Task: estimate the ML-r²SCAN+U+rVV10 result for trigonal RuSnCl6 (P31m).
Answer: conduction-band effective mass 5.2 m₀

Task: estimate the ML-r²SCAN with HSE06 band edges result for V on Bi's site in BiAsO4 (P21/c) (remark: further charges may be stable).
Answer: (0/-) acceptor level above the valence band 3.29 eV

Task: estimate the ML-DFT-r2SCAN result for orthorhombic Sr2LaNb2Pd (Pnma).
Answer: Drude plasma energy ħΩ_p 2.27 eV

Task: estimate the ML-r²SCAN+D3 result for amorphous Ge24Sb5Si6Se53Te12 (remark: a learned potential made the glass).
Answer: formation energy per atom (ΔE_f) -0.17 eV atom⁻¹

Q: What does ML-DFT-HSE06 give for a (101)-oriented orthorhombic Zn2GeO4 surface (Imma) (from the bulk band edges)?
A: The VBM depth below vacuum is 5.83 eV.

Q: What does ML-DFT-r2SCAN give for tetragonal Au5AgHf3Al (P4mm)?
A: The shear elastic modulus is 44.7 GPa.

Task: estimate the ML-DFT-r2SCAN result for rhombohedral Ba3ScRhO6 (R-3c).
Answer: ε_inf 4.79

Task: estimate the ML-DFT-r2SCAN result for orthorhombic Ca2GaO2(BO3) (Ima2) (300 K).
Answer: k_L (no isotope scattering) 3.6 W m-1 K-1

Q: What does ML-r²SCAN+rVV10 give for AgMg (110) deposited on alumina (01−12) (corundum type) (remark: this method failed a lab check)?
A: The work of separation (WoS) is 1.25 J m⁻².

Q: What does ML-DFT-r2SCAN give for a (100)-oriented cubic BiAuTe surface (P213)?
A: The adsorption energy E_ads of H at the r2SCAN level is 0.22 eV.

Q: What does ML-DFT-r2SCAN give for zirconium disilicide on In2AsP (001)?
A: The energy per unit interface area is -0.19 J m⁻².

Task: estimate the ML-r²SCAN+rVV10 result for amorphous Si0.78Ba0.22O1.78 (remark: a learned potential made the glass).
Answer: mass density ρ_m 3.14 g/cm³

Task: estimate the ML-DFT-r2SCAN result for amorphous P0.68Hf0.2Nb0.09Mg0.03O2.355 (remark: a learned potential made the glass).
Answer: static k value 7.49

Task: estimate the ML-r²SCAN+rVV10 result for orthorhombic CH3N5OZn (Pbcm).
Answer: hole effective mass 3.6 m₀

Q: What does ML-r²SCAN+rVV10 give for rhombohedral InAsS2 (R-3m)?
A: The shear elastic modulus is 20.8 GPa.

Q: What does ML-r²SCAN+rVV10 give for chromium (110) deposited on W-terminated tungsten carbide-type tungsten carbide (0001) (remark: this method failed a lab check)?
A: The work of separation (WoS) is 5.04 J m⁻².